Surrogate-model predictions

Compound & Functional & Remark & Work per unit area to separate the interface into two free surfaces [J m-2] \\
\hline
NbSe2(0001)/AlSb(111)B interface & estimated r²SCAN+rVV10 & this method failed a lab check: work of separation & 0.5 \\
Cu(100)/ZrIr3(100) interface & estimated r²SCAN+rVV10 & - & 4.08 \\